Estimates, from a fitted model

Columns: ML-estimated lattice thermal conductivity [W/(m K)]; ML-estimated mean atomic volume [Å³/atom]
LuP₂Si (P4/nmm): 9, 19.39
AlGeTe₃: 1.5, 29.6
Co₀.₈Ni₀.₂Zn₃: 3.0, 13.45
Cu0.91Ag0.09InTe2: 3.1, 29.8
Zr₃TiNiSb₆Pt₃: 2.2, 20.9